Estimated by a model fitted to DFT

Formula & Functional & Remark & Result \\
\hline
hexagonal Tm(10$\bar{1}$1) on body-centered tetragonal In(110) & ML-r2SCAN+rVV10 & - & interface separation energy 2.4 J m-2 \\
spinel ZnRh$_{2}$O$_{4}$(100) on tetragonal CdSnAs$_{2}$(100) & ML-r2SCAN+rVV10 & - & interface separation energy 1.9 J m-2 \\
Ag(111)/CaMoO$_{4}$(001) interface & ML-r2SCAN+rVV10 & this method failed a lab check: a work of adhesion's change between two substrates & work of interfacial separation per unit area 0.5 J m-2 \\
tetragonal NbP(103) on tetragonal MgF$_{2}$(100) & ML-r2SCAN+rVV10 & this method failed a lab check: work of separation & interface separation energy 0.3 J m-2 \\
RuAl(110) on Li3PO4(010) (lithiophosphate structure) & ML-r2SCAN+rVV10 & this method failed a lab check: a work of adhesion's change between two substrates & work of interfacial separation per unit area 0.8 J m-2 \\
F-43m GaAs(100) on P42/nmc HfO2(001) & ML-r2SCAN+rVV10 & - & interface separation energy 0.5 J m-2 \\
cubic ZrRh$_{3}$(111) on tetragonal W$_{5}$Si$_{3}$(101) & ML-r2SCAN+rVV10 & - & interface separation energy 4.8 J m-2 \\
rhombohedral RbHoSe$_{2}$(11$\bar{2}$0) on cubic KZnF$_{3}$(100) & ML-r2SCAN+rVV10 & - & interface separation energy 0.9 J m-2 \\
B2 VTc(110) on tetragonal CrO$_{2}$(101) & ML-r2SCAN+rVV10 & - & interface separation energy 3.9 J m-2 \\
Im-3m Na(111) on Fm-3m CeO2(111) & ML-r2SCAN+rVV10 & this method failed a lab check: work of separation & interface separation energy 1.2 J m-2 \\
fluorite-type NiSi$_{2}$(111) on orthorhombic Ni$_{3}$B(010) & ML-r2SCAN+rVV10 & - & interface separation energy 4.9 J m-2 \\
Cmce LaOS(110) on Pmn21 AgCu2PS4(010) & ML-r2SCAN+rVV10 & - & interface separation energy 0.7 J m-2 \\